Note: every value here is a machine-learned estimate of the named method's result; none was calculated or measured. Some random noise has been added.

Entry for interstitial C as a nearest neighbour of vanadium occupying one Ga site in zinc-blende GaAs: estimated HSE06 defect-pair binding energy (all species neutral, positive for attraction) = 2.3 eV.
The estimated HSE06 functional places the neutral-pair binding energy for the Cu interstitial with the Mo interstitial as its nearest neighbour in SnO (P4/nmm) at about 0.6 eV.
Method: estimated HSE06; property: pair binding energy (neutral charge states, negative if unbound); structure: rutile TiO2 containing an interstitial Ag atom and Zn on the Ti sublattice as nearest neighbours; value: about 3.6 eV.
Estimated HSE06 pair binding strength (energy by which the neutral pair lies below its separate neutral constituents) for anatase TiO2 containing the Ag_Ti substitutional defect and Hf substituting for Ti as nearest neighbours: 0.20 eV.
Here the defect-pair binding energy for an adsorbed Zr atom adjacent to substitutional In on the Mo site in monolayer MoS2 (remark: all defects neutral) is given by estimated HSE06 as 2.1 eV.
With the estimated HSE06 functional, the defect-pair binding energy for the first-neighbour pair formed by the Cu interstitial and Nb at a site normally held by W in bulk 2H-WS2 (remark: all defects neutral) works out to 1.6 eV.
Entry for the Ni interstitial and Cr at an interstitial site side by side in ZrSiO4: estimated HSE06 pair binding energy (energy of the isolated neutral defects minus that of the neutral pair) = 1.1 eV.
For a pair of adjacent defects in litharge-type SnO comprising the Te-on-O substitution and Be occupying one Sn site, estimated HSE06 gives the pair binding energy (neutral charge states, negative if unbound) as 1.3 eV.
For the nearest-neighbour configuration of a single Br atom replacing O and a single P atom replacing O in rutile TiO2, the estimated HSE06 pair binding strength (energy by which the neutral pair lies below its separate neutral constituents) is about 2.1 eV.
We report the estimated HSE06 binding energy (separated minus paired, all defects neutral) for a complex of the Pt_W substitutional defect and an extra Nb atom between lattice sites at nearest-neighbour separation in WSe2 (P63/mmc) as 3.1 eV.
